# Values estimated by a neural network for known or invented materials (not first-principles results)

When the point defect Mg_In in Sm2MgZr2InF19 (C2/c) (optimal growth conditions for forming the defect) is calculated with ML-r²SCAN with HSE06 band edges (remark: further charges may be stable), the formation energy with Fermi level in mid gap is -0.52 eV.

When Al3PdRh12 (I4/mmm) is calculated with ML-r2SCAN, the plasma frequency is 3.90 eV.